formula  space group  theory  remark  predicted minimum direct band gap [eV]
TiMn2PdO8  I4/mcm  ML-r2SCAN+U  -  0.74
H2Na2Si  P1, #1  ML-HSE06 hybrid DFT  -  1.87
C10H4N2Pb2  P-1, #2  ML-HSE06 hybrid DFT  -  2.69
Sm(IO3)3·2H2O  P-1, #2  ML-r2SCAN+rVV10  4f levels left out  4.19
Mg4Nb2O9  P-3c1  ML-r2SCAN+U  -  4.35
K2Ti2O5 (potassium dititanate)  C2/m, #12  ML-r2SCANh  -  4.95
CoCr2GeO6  R3, #146  ML-r2SCAN+U  -  2.93
BCaO4Sc  P2_1/m, #11  ML-r2SCAN meta-GGA  -  4.33
BCs11VO4(PO4)3  Cm  ML-HSE06 hybrid DFT  -  3.40
RbCe2GaC2O9  C2/c  ML-r2SCAN+U  -  2.05
HoK3O7Si2  P6_3/mcm, #193  ML-HSE06 hybrid DFT  4f levels left out  5.31
DyAl3O6  Pm  ML-PBE0  4f levels left out  7.46
O5Sb2Sr2  Pca2_1, #29  ML-r2SCAN meta-GGA  -  2.44
O6PtY2Zn  P2_1/c, #14  ML-GW (G₀W₀@r2SCAN)  -  3.86
Cs2NTe  Imm2, #44  ML-r2SCAN meta-GGA  -  1.43
LaY3Co4S4O6  Imm2  ML-HSE06 hybrid DFT  -  2.74
Ag2C2MgO6  C2/m, #12  ML-HSE06 hybrid DFT  -  3.53
Sr3Al2O6  I4/mmm  ML-HSE06 hybrid DFT  -  3.95
C30H28Cl2N4O2Co  P-1, #2  ML-r2SCAN+rVV10  -  1.67
K2Co(SeO3)2  C2/m  ML-HSE06 hybrid DFT  -  4.64
KICl2  R-3m  ML-HSE06 hybrid DFT  -  3.21
Cs4In3O6  P-31m  ML-r2SCAN meta-GGA  -  0.59
GaIrSe3  Pnma, #62  ML-r2SCAN+rVV10  -  1.55
MoSb2Se5  P2_1/c, #14  ML-HSE06+D3  -  1.00